LaAl0.5In0.5O3/Sr0.5Pb0.5TiO3 interface on a (001) AgNbO3 substrate by an ML model of a dielectric-dependent hybrid + SOC (remark: this method failed a lab check) → conduction band offset of Sr0.5Pb0.5TiO3 with respect to LaAl0.5In0.5O3 -2.7 eV